Machine-learning estimates, not calculations

| crystal | functional | remark | work of separation [J/m²] |
|---|---|---|---|
| Pm-3m YMg(100) on Fm-3m AgBr(100) | ML-predicted r2SCAN+rVV10 | this method failed a lab check: work of separation | 2.35 |
| AlB2-type YSi₂(11-20) deposited on TaTe₂(20-1) | ML-predicted r2SCAN+rVV10 | - | 0.65 |
| P63/m Si3N4(10-10) on Cmce BaSiN2(010) | ML-predicted r2SCAN+rVV10 | - | 2.32 |
| Fd-3m Ge(110) on Cmc21 ZrGeTe4(010) | ML-predicted r2SCAN+rVV10 | - | 0.64 |